Properties predicted by machine learning for possibly hypothetical materials:

Calculations on Zn2CrAs3O8 (R-3) with ML-HSE yield an electronic polarizability volume of 22 Å³ per formula unit. Calculations on RbZn2(BO3)F2 (R-3c) with ML-HSE yield an electronic polarizability volume of 10 Å³ per formula unit. Calculations on BaScAgSe3 (Cmcm) with ML-r²SCAN and r²SCAN+rVV10 yield an electronic polarizability volume of 25 Å³ per formula unit. With ML-HSE, we obtain for KZrF5·H2O (P21/c) an electronic polarizability volume of 8 Å³ per formula unit. Calculations on Tl4SnS4 (Cc) with ML-r²SCAN and r²SCAN+rVV10 yield an electronic polarizability volume of 43 Å³ per formula unit. Calculations on BaAgBiTe3 (P21/m) with ML-r²SCAN and r²SCAN+rVV10 yield an electronic polarizability volume of 37 Å³ per formula unit. With ML-HSE, we obtain for Mg5Zn4Ni6O20 (P2/m) an electronic polarizability volume of 43 Å³ per formula unit. Calculations on Ag2BeGeS4 (I-4) with ML-r²SCAN yield an electronic polarizability volume of 24 Å³ per formula unit.